Approximate values from a learned model for known or invented materials (not simulated directly)

Task: estimate the ML-QSGW result for VBi2O6 (P-31m).
Answer: estimated band gap 0.30 eV

Task: estimate the ML-HSE06 result for BaMgSnWO6 (Cm).
Answer: estimated band gap 3.03 eV

Task: estimate the ML-HSE06 result for Cs2SnF4 (Cmcm).
Answer: estimated band gap 3.45 eV

Task: estimate the ML-HSE06 result for CsRbInSb2 (Cmcm).
Answer: estimated band gap 0.96 eV